Properties predicted by machine learning

La2MnAgSn4 in Amm2 was studied in ML-r²SCAN, where its 400–700 nm absorption cross section per volume of a sphere in water in the small-particle limit equals 14.4 μm²/μm³.
ZrAl2 in P63/mmc was studied in ML-r²SCAN, where its 400–700 nm absorption cross section per volume of a sphere in water in the small-particle limit equals 11.5 μm²/μm³.
Y3Au5 in P-62m was studied in ML-r²SCAN, where its 400–700 nm absorption cross section per volume of a sphere in water in the small-particle limit equals 23.3 μm²/μm³.
tetragonal Pt₁₅Bi₄Ni₄Ga₅ in P4/mmm was studied in ML-r²SCAN, where its 400–700 nm absorption cross section per volume of a sphere in water in the small-particle limit equals 13.7 μm²/μm³.
orthorhombic Pt₄PdAl₂Mg in Cmmm was studied in ML-r²SCAN, where its 400–700 nm absorption cross section per volume of a sphere in water in the small-particle limit equals 15.9 μm²/μm³.
Within ML-r²SCAN, hexagonal Ga₃InZn₁₆Y₂₀ in P6₃/mcm is found to have a 400–700 nm absorption cross section per volume of a sphere in water in the small-particle limit of 17.0 μm²/μm³.
orthorhombic Al₃Cu₂ZnTi₂Zr in Amm2 was studied in ML-r²SCAN, where its 400–700 nm absorption cross section per volume of a sphere in water in the small-particle limit equals 15.4 μm²/μm³.
Within ML-r²SCAN, Y4CuPt5 in P4/mmm is found to have a 400–700 nm absorption cross section per volume of a sphere in water in the small-particle limit of 19.1 μm²/μm³.
Within ML-r²SCAN, Si2GaAg3 in Pmc21 is found to have a 400–700 nm absorption cross section per volume of a sphere in water in the small-particle limit of 11.9 μm²/μm³.
Within ML-r²SCAN, tetragonal Pt₃NiCo₂ in P4/mmm is found to have a 400–700 nm absorption cross section per volume of a sphere in water in the small-particle limit of 12.1 μm²/μm³.
Within ML-r²SCAN, rhombohedral Pt₁₈Sn₃Ga₂Zn in R-3m is found to have a 400–700 nm absorption cross section per volume of a sphere in water in the small-particle limit of 9.8 μm²/μm³.
orthorhombic PtCr₃B₄ in Pmmm was studied in ML-r²SCAN, where its 400–700 nm absorption cross section per volume of a sphere in water in the small-particle limit equals 14.1 μm²/μm³.
hexagonal In₆SrBa in P-6m2 was studied in ML-r²SCAN, where its 400–700 nm absorption cross section per volume of a sphere in water in the small-particle limit equals 16.9 μm²/μm³.
CaPtZn in P-62m was studied in ML-r²SCAN, where its 400–700 nm absorption cross section per volume of a sphere in water in the small-particle limit equals 22.3 μm²/μm³.
Within ML-r²SCAN, trigonal CdBi₂Ba₃O₉ in P-3m1 is found to have a 400–700 nm absorption cross section per volume of a sphere in water in the small-particle limit of 7.18 μm²/μm³.
cubic MgTi₆Ca₁₂ in Im-3 was studied in ML-r²SCAN, where its 400–700 nm absorption cross section per volume of a sphere in water in the small-particle limit equals 35.7 μm²/μm³.
Within ML-r²SCAN, hexagonal NiCoNb in P6₃/mmc is found to have a 400–700 nm absorption cross section per volume of a sphere in water in the small-particle limit of 8.14 μm²/μm³.
Ta2Nb2SbRhS12 in P-3m1 was studied in ML-r2SCAN+rVV10, where its 400–700 nm absorption cross section per volume of a sphere in water in the small-particle limit equals 13.2 μm²/μm³.
trigonal Bi₄Pt₃RhSr₂ in P-3 was studied in ML-r²SCAN, where its 400–700 nm absorption cross section per volume of a sphere in water in the small-particle limit equals 21.4 μm²/μm³.
Within ML-r²SCAN, Cu2AgAl in I4/mmm is found to have a 400–700 nm absorption cross section per volume of a sphere in water in the small-particle limit of 23.5 μm²/μm³.
Within ML-r²SCAN, tetragonal AlCoZr₄ in P4/mcc is found to have a 400–700 nm absorption cross section per volume of a sphere in water in the small-particle limit of 15.1 μm²/μm³.
Within ML-r²SCAN, orthorhombic CaRh₂Mg in Cmcm is found to have a 400–700 nm absorption cross section per volume of a sphere in water in the small-particle limit of 19.0 μm²/μm³.
monoclinic La₄SiPTe₂ in P2/m was studied in ML-r2SCAN+rVV10, where its 400–700 nm absorption cross section per volume of a sphere in water in the small-particle limit equals 10.5 μm²/μm³.
Within ML-r²SCAN, orthorhombic Sc₂Si₄PtAu₅ in Immm is found to have a 400–700 nm absorption cross section per volume of a sphere in water in the small-particle limit of 12.9 μm²/μm³.